Estimates, from a fitted model

Columns: ML-estimated bandgap [electron volts]; ML-estimated bulk modulus B [GPa]; ML-estimated enthalpy of formation from the elements [eV/atom]; ML-estimated coefficient of thermal expansion [ppm/°C]
Ga₂SnSe₃: 1.63 34.6 -0.64 11.8
Zn0.97Cd0.03Te: 2.24 49.7 -0.60 8.2
CuB0.7Al0.3S2: 3.41 114 -0.62 8.3
BiOBr₀.₂₄I₀.₇₆: 1.74 39.4 -1.04 21.6
Ba2In0.96Bi1.04Se5 [P21]: 1.78 40.0 -1.33 14.2
Cs₂TiCu₃S₆: 1.32 32.4 -0.99 20.6
K₂CdCl₃.₆₈F₀.₃₂: 5.20 21.9 -1.95 28.7
RbCd₂Ga₀.₇₅Fe₀.₂₅O₃Cl₂ [R32]: 3.44 35.5 -1.69 14.7